SrTbGaO4 (strontium terbium gallium oxide) (Pca21), point defect N_O / ML-r²SCAN with HSE06 band edges (remark: further charges may be stable; 4f levels left out) / (0/1-) defect level above the top of the valence band 2.26 eV